# A fitted model's guesses for known or invented materials (not simulated directly)

At the ML-r2SCAN+D3 level, a-S22Se17Si25Te36 (remark: a learned potential made the glass) shows a predicted band gap Eg excluding band-tail states of 1.61 eV.

At the ML-r2SCAN+U and HSE06 level, calcium iron fluoride (CaFeF4) (Cmmm) shows a static k value of 6.9.

According to ML-r2SCANh, Li2Ti(CN2)3 (R-3c) has a static k value of 29.0.

According to ML-r2SCAN meta-GGA, the (114) facet of dysprosium rhodium germanide (DyRhGe) (Pnma) has a vacuum work function of 3.73 eV.